Estimates, from a fitted model

Columns: ML-estimated coefficient of thermal conductivity [W/mK]; ML-estimated highest optical mode frequency [wavenumbers]; ML-estimated volume modulus [GPa]; ML-estimated shear modulus [GPa]
NaHTeSeF4 = 0.89, 1200, 21.4, 10.2
RbLu(SeO4)2 = 2.11, 960, 36.4, 20.8
CuTi2O5 = 3.76, 820, 145, 67
AlGe2HSe6 = 1.09, 1000, 22.5, 13.4
Li2GdLuF8 = 3.58, 500, 80, 34.8
Sb2Te1.63Se1.37 (R-3m, No. 166) = 1.06, 180, 43.3, 19.8
BiCoSeO = 3.29, 480, 73, 32.0
Nd3Dy5O12 = 3.03, 610, 149, 65